* Ca2La8Si3Ge3O26 in Cm, T = 300 K: ML-r2SCAN lattice thermal conductivity along [001] 1.68 W/m-K
* junction between Hg0.25Zn0.625Mg0.125Se and In0.25Al0.75As0.1875Sb0.8125 on a (110) InAs0.125P0.875 substrate: ML-HSE06 with spin–orbit coupling predicted bandgap of the second layer 0.99 eV
* Zr3N2 in R-3m: ML-r2SCAN second-order elastic constant C12 106 GPa
* CuAl13 in C2/m: ML-r2SCAN CIELAB lightness 95.6
* Cu2InBSe4 in I-4: ML-r2SCAN maximum phonon gap width Δω_max 243 cm^-1
* Sb2MgFeO6 in R-3: ML-r2SCAN+U E(VB) − E(VB−1) 0.271 eV
* Mg4NiRh5 in P4/mmm: ML-r2SCAN −ε_1/ε_2 at 633 nm 0.49
* BiAg2Se3 in P-3m1: ML-r2SCAN interband contribution to ε_2 at 0.75 eV 27.8